Machine-learning estimates, not calculations

## ZrSiO4 (I41/amd), nearest-neighbor pair of a Li_Si substitution and B at a Zr site
surrogate HSE06 results
remark: shallow levels aren't counted
transition level above valence band (+1/0): 0.78 eV

## β-Si3N4, C on the Si site next to Sn at a Si site
ML-HSE06 results
binding energy of the complex formed via C_Si(+1) + Sn_Si(0) → C_Si–Sn_Si(+1): 0.6 eV